Estimates, from a fitted model

# ML-estimated elastic constant C12 [GPa]; ML-estimated linear thermal expansion coefficient [10⁻⁶ K⁻¹]; ML-estimated Debye temperature [K]
ZrC0.637O0.273 is 108 7.8 602
AgGa3Se6Tl2 is 20.7 11.2 168
LiIn7 (R-3m) is 29.0 29.2 137
Cu7Ga3Mn3Zr2 is 89 14.4 332
NiSnLi is 50 19.2 297
Mn2.43Fe0.47Ca0.12Al1.188Lu0.792Si3O12 is 103 6.1 601
RbCsBr2 is 7.4 43.2 138
Fe0.76Ni0.24 is 122 10.5 400
La3SbF14 is 47.2 15.9 308
Zr2Ru2Se7 is 37.8 10.2 225
Pr0.92Bi1.08Ru2O6.94 is 127 8.4 397
Ag0.7Ge0.3 is 73 21.6 216
NiNaI2Cl is 15.8 28.0 148
LiRbCl2 is 11.7 39.6 223
CoK2Br4 is 10.3 31.9 151
Fe0.03Ni0.97 is 151 12.8 467
Fe0.94O0.92F0.08 is 127 13.0 468
Sc0.6Er0.4 is 35.8 10.4 242
FeCoMn is 128 12.1 445
BaNaF3 is 31.0 27.8 352
AuWCl is 69 15.7 179
Ni3Ba4F14 is 41.2 18.3 330
Sn3Dy5Li is 38.9 13.4 232
Cr2HfO8 is 47.5 7.6 348
trigonal GaVO4 (P3_121, trigonal) is 27.4 8.6 357
Sr0.6Mg0.4Cl2 is 21.2 24.2 248
Sn0.3In0.7 is 36.8 23.1 132
Ga3In is 33.3 22.9 193
K2Mg3Se3O13 is 35.8 18.4 386
SrGeWS6 is 29.9 12.3 228
Nb0.77Mo0.23 is 140 7.1 297
AlFe4SiB2 is 124 10.7 620